{"compound": "cubic MgRuGa2", "space_group": "Fm-3m", "method": "ML-r²SCAN", "ε2 at 633 nm": 11}
{"compound": "monoclinic ordered BaAu3Ga0.5Al0.5", "space_group": "C2/m", "method": "ML-r²SCAN", "ε2 at 633 nm": 14}
{"compound": "Ca2Cu3SnGe5Ir", "space_group": "P-1", "method": "ML-r²SCAN", "ε2 at 633 nm": 19}
{"compound": "rhombohedral HfLa2", "space_group": "R-3m", "method": "ML-r²SCAN", "ε2 at 633 nm": 27}